# Output of a DFT surrogate for known or invented materials (not simulated directly)

[ML-r2SCAN] CaAuZn₂Si (space group I4mm, No. 107): resistivity–mean free path product along the best axis = 12.8 ×10⁻¹⁶ Ω m²
[ML-r2SCAN] Nb₅As (space group Cmmm, No. 65): resistivity–mean free path product along the best axis = 11.3 ×10⁻¹⁶ Ω m²
[ML-r2SCAN] Zn₅Zr₃ (space group Pmm2, No. 25): resistivity–mean free path product along the best axis = 14.2 ×10⁻¹⁶ Ω m²
[ML-r2SCAN] La₆Ru₅Ge (space group Cmmm, No. 65): resistivity–mean free path product along the best axis = 22.9 ×10⁻¹⁶ Ω m²
[ML-r2SCAN] Ca₃Pd₇Zn₂ (space group R3̄m, No. 166): resistivity–mean free path product along the best axis = 19.0 ×10⁻¹⁶ Ω m²
[ML-r2SCAN+rVV10] YNb₄Te₈ (space group P6₃/mmc, No. 194): resistivity–mean free path product along the best axis = 43.0 ×10⁻¹⁶ Ω m²
[ML-r2SCAN] Ti₂Mn₄AlGa (space group P4/mmm, No. 123): resistivity–mean free path product along the best axis = 11.6 ×10⁻¹⁶ Ω m²
[ML-r2SCAN] SrLaCu₂Si₃Ru (space group Cm, No. 8): resistivity–mean free path product along the best axis = 16.3 ×10⁻¹⁶ Ω m²
[ML-r2SCAN] Si₄RhIr₃ (space group I4/mmm, No. 139): resistivity–mean free path product along the best axis = 12.9 ×10⁻¹⁶ Ω m²
[ML-r2SCAN] Sr₄Ti₂Si₃Mn₃ (space group P2/m, No. 10): resistivity–mean free path product along the best axis = 33.1 ×10⁻¹⁶ Ω m²
[ML-r2SCAN] Mn3In2Al2 (space group C2/m): resistivity–mean free path product along the best axis = 17.6 ×10⁻¹⁶ Ω m²
[ML-r2SCAN] LuC₆ (space group P6₃/mmc, No. 194): resistivity–mean free path product along the best axis = 8.3 ×10⁻¹⁶ Ω m²
[ML-r2SCAN] PdAu₂Cd₄ (space group R3̄m, No. 166): resistivity–mean free path product along the best axis = 10.8 ×10⁻¹⁶ Ω m²
[ML-r2SCAN] Zr₄ZnGaC₂ (space group P6̄m2, No. 187): resistivity–mean free path product along the best axis = 12.8 ×10⁻¹⁶ Ω m²
[ML-r2SCAN] Fe₃Pd₄Al₈ (space group I4/mmm, No. 139): resistivity–mean free path product along the best axis = 17.0 ×10⁻¹⁶ Ω m²
[ML-r2SCAN] Mg₂Al₁₂ZnAg₁₂ (space group I4/mmm, No. 139): resistivity–mean free path product along the best axis = 14.4 ×10⁻¹⁶ Ω m²